Neural-network predictions for possibly hypothetical materials (not calculations).

We ran ML-r2SCAN+rVV10 on tetragonal CuIrSe4Sn in #91 (temperature: 300) and found that its mean lattice thermal conductivity with one isotope of each element at 300 K by the Boltzmann equation in r2SCAN is 5.4 W/(m K).
We ran ML-r²SCAN on orthorhombic CsKMg3S4 in #72 and found that its mean lattice thermal conductivity with one isotope of each element at 300 K by the Boltzmann equation in r2SCAN is 1.65 W/(m K).
When monoclinic CdCu2GeSSe3 in #8 (at 300 K) is calculated with ML-r²SCAN, the isotopically pure lattice thermal conductivity is 3.9 W/(m K).
We ran ML-r²SCAN on triclinic Ag15Fr5K6Rb4Sb10 in #1 (temperature: 300) and found that its mean lattice thermal conductivity with one isotope of each element at 300 K by the Boltzmann equation in r2SCAN is 0.272 W/(m K).